## monoclinic La$_{2}$YScS$_{6}$ (P2$_{1}$/c)
ML-r²SCAN and r²SCAN+rVV10 results
static dielectric constant ε$_{0}$: 20.7

## Ca2Zr7O16 (R-3)
ML-HSE results
static dielectric constant ε$_{0}$: 20.6

## Nd21AgSb8O24 (C2/m)
ML-r²SCAN results
static dielectric constant ε$_{0}$: 21.8

## orthorhombic Bi$_{2}$SrTe$_{4}$ (C222$_{1}$)
ML-r²SCAN and r²SCAN+rVV10 results
static dielectric constant ε$_{0}$: 49.1

## orthorhombic AlB$_{3}$O$_{6}$ (Pnma)
ML-r²SCAN results
static dielectric constant ε$_{0}$: 4.90

## orthorhombic YInTe$_{3}$ (Ama2)
ML-r²SCAN and r²SCAN+rVV10 results
static dielectric constant ε$_{0}$: 11.8

## hexagonal NaLa$_{2}$YAg$_{2}$F$_{12}$ (P6$_{3}$22)
ML-r²SCAN results
static dielectric constant ε$_{0}$: 10.2

## orthorhombic Ba$_{2}$Sr$_{2}$AgAs$_{2}$Au (Fmm2)
ML-r²SCAN and r²SCAN+rVV10 results
static dielectric constant ε$_{0}$: 21.7

## tetragonal Cd$_{3}$Cu$_{2}$Hg$_{2}$GeS$_{8}$ (I-42m)
ML-r²SCANh results
static dielectric constant ε$_{0}$: 12.6

## Cu3(BrO4)2(OH)2 (P21/c)
ML-r²SCAN+U and HSE06 results
static dielectric constant ε$_{0}$: 7.0

## Ra2TcF8 (C2/m)
ML-r²SCAN and HSE06 results
static dielectric constant ε$_{0}$: 7.2

## monoclinic AgCd(SO$_{4}$)$_{2}$ (C2/m)
ML-PBEsol+U results
static dielectric constant ε$_{0}$: 10.8

## Mn3Ga7Bi9Se22S3 (P21/c)
ML-r²SCAN and HSE06 results
static dielectric constant ε$_{0}$: 22.0

## monoclinic Ba$_{2}$SrMgSb$_{2}$O (Pc)
ML-r²SCAN and r²SCAN+rVV10 results
static dielectric constant ε$_{0}$: 16.4

## rhombohedral Li$_{4}$Ba$_{3}$Ge$_{2}$N$_{6}$ (R3m)
ML-r²SCANh results
static dielectric constant ε$_{0}$: 21.5

## tetragonal SrCu$_{4}$TiO(AsO$_{4}$)$_{4}$ (P42$_{1}$2)
ML-r²SCAN and HSE06 results
static dielectric constant ε$_{0}$: 9.7